Estimated by a model fitted to DFT

crystal & functional & remark & result \\
\hline
WB$_{2}$(10$\bar{1}$2) [P6$_{3}$/mmc]/Si$_{3}$N$_{4}$(10$\bar{1}$0) [P6$_{3}$/m] interface & ML-r²SCAN+rVV10 & this method failed a lab check: work of separation & work of separation per unit area 3.1 J/m2 \\
P63/mmc Tb(10-11) on P63/mmc Be(0001) & ML-r²SCAN+rVV10 & - & work of separation per unit area 2.63 J/m2 \\
Pm-3m YPd3(100) on Fm-3m LaBi(100) & ML-r²SCAN+rVV10 & - & work of separation per unit area 2.12 J/m2 \\
Pd$_{2}$Si(10$\bar{1}$0) [P$\bar{6}$2m]/In(101) [I4/mmm] interface & ML-r²SCAN+rVV10 & - & work of separation per unit area 2.05 J/m2 \\
Tc(10$\bar{1}$1) [P6$_{3}$/mmc]/Rb$_{2}$Se(111) [Fm$\bar{3}$m] interface & ML-r²SCAN+rVV10 & this method failed a lab check: work of separation & work of separation per unit area 0.93 J/m2 \\
Hf$_{2}$Si(001) [I4/mcm]/MoP(10$\bar{1}$0) [P$\bar{6}$m2] interface & ML-r²SCAN+rVV10 & - & work of separation per unit area 4.36 J/m2 \\
Gd$_{3}$GaO$_{6}$(110) [Cmc2$_{1}$]/Ca$_{2}$Nb$_{2}$O$_{7}$(110) [Fd$\bar{3}$m] interface & ML-r²SCAN+rVV10 & - & work of separation per unit area 1.13 J/m2 \\
KN$_{3}$(112) [I4/mcm]/AlO$_{2}$H(100) [Pnma] interface & ML-r²SCAN+rVV10 & - & work of separation per unit area 0.43 J/m2 \\
Ca$_{3}$GeO(121) [Imma]/AlGaAs$_{2}$(100) [P$\bar{4}$m2] [zincblende (110)] interface & ML-r²SCAN+rVV10 & - & work of separation per unit area 1.26 J/m2 \\
ThRh$_{3}$(100) [Pm$\bar{3}$m]/SnF$_{4}$(001) [I4/mmm] interface & ML-r²SCAN+rVV10 & this method failed a lab check: work of separation & work of separation per unit area 1.29 J/m2 \\
Im-3m Fe (111)/Fm-3m Tl2PtCl6 (111) interface & ML-r²SCAN+rVV10 & this method failed a lab check: work of separation & work of separation per unit area 1.68 J/m2 \\
P63/mcm Zr5Al3C(10-10) on Im-3m Fe(100) & ML-r²SCAN+rVV10 & - & work of separation per unit area 4.12 J/m2 \\
Pr(0001) [P6$_{3}$/mmc]/Nb$_{5}$Te$_{4}$(110) [I4/m] interface & ML-r²SCAN+rVV10 & - & work of separation per unit area 1.61 J/m2 \\
Fm-3m InTe(100) on I4/mcm V5Si3(100) & ML-r²SCAN+rVV10 & - & work of separation per unit area 2.17 J/m2 \\
Pd$_{2}$Si(11$\bar{2}$1) [P$\bar{6}$2m]/ScAl$_{3}$(111) [Pm$\bar{3}$m] interface & ML-r²SCAN+rVV10 & - & work of separation per unit area 2.91 J/m2 \\
Hf(0001)/CaTiO$_{3}$(001) (orthorhombic perovskite structure) interface & ML-r²SCAN+rVV10 & this method failed a lab check: a work of adhesion's change between two substrates & interface separation energy 2.46 J/m2 \\
Im-3m Nb(110) on Fm-3m CaSe(100) & ML-r²SCAN+rVV10 & this method failed a lab check: work of separation & work of separation per unit area 1.1 J/m2 \\
Ni(111) on LiCl(110) (rock salt structure) & ML-r²SCAN+rVV10 & this method failed a lab check: a work of adhesion's change between two substrates & interface separation energy 0.66 J/m2 \\
P63/mmc Zr3Al3C5(0001) on Pm-3m ZrIr3(111) & ML-r²SCAN+rVV10 & - & work of separation per unit area 4.18 J/m2 \\
Pa(110) [I4/mmm]/Li(100) [Im$\bar{3}$m] interface & ML-r²SCAN+rVV10 & - & work of separation per unit area 2.37 J/m2 \\
IrO$_{2}$(110) [P4$_{2}$/mnm]/TaTe$_{2}$(20$\bar{1}$) [C2/m] interface & ML-r²SCAN+rVV10 & - & work of separation per unit area 0.94 J/m2 \\
Pt$_{2}$Si(100) [I4/mmm]/BaTe$_{3}$(101) [P$\bar{4}$2$_{1}$m] interface & ML-r²SCAN+rVV10 & this method failed a lab check: work of separation & work of separation per unit area 1.22 J/m2 \\
YF$_{3}$(111) [Pnma]/P(010) [Cmce] interface & ML-r²SCAN+rVV10 & - & work of separation per unit area 0.29 J/m2 \\
Fm-3m Cu(111) on P6/mmm NdGa2(0001) & ML-r²SCAN+rVV10 & - & work of separation per unit area 2.83 J/m2 \\
Mo$_{2}$N(100) [I4$_{1}$/amd]/CrB(111) [Cmcm] interface & ML-r²SCAN+rVV10 & - & work of separation per unit area 3.85 J/m2 \\
ZrTe(10$\bar{1}$1) [P$\bar{6}$m2]/TiSi(210) [Pnma] interface & ML-r²SCAN+rVV10 & - & work of separation per unit area 2.19 J/m2 \\
ErMg(111) [Pm$\bar{3}$m]/Rh(111) [Fm$\bar{3}$m] interface & ML-r²SCAN+rVV10 & - & work of separation per unit area 4.18 J/m2 \\
Sn(110) [I4$_{1}$/amd]/AgGaTe$_{2}$(110) [I$\bar{4}$2d] interface & ML-r²SCAN+rVV10 & this method failed a lab check: work of separation & work of separation per unit area 0.68 J/m2 \\
Pt$_{2}$Si(101) [I4/mmm]/ThRh$_{3}$(100) [Pm$\bar{3}$m] interface & ML-r²SCAN+rVV10 & - & work of separation per unit area 3.76 J/m2 \\
BaSrTi$_{2}$O$_{6}$(110) [I4mm] [perovskite (100)]/CaPtO$_{3}$(010) [Cmcm] interface & ML-r²SCAN+rVV10 & - & work of separation per unit area 1.53 J/m2 \\
Y$_{3}$Ge$_{4}$(001) [Cmcm]/ScGe(111) [Cmcm] interface & ML-r²SCAN+rVV10 & - & work of separation per unit area 1.64 J/m2 \\
Nb$_{2}$Se(100) [C2/m]/CeO$_{2}$(110) [Fm$\bar{3}$m] interface & ML-r²SCAN+rVV10 & this method failed a lab check: work of separation & work of separation per unit area 1.96 J/m2 \\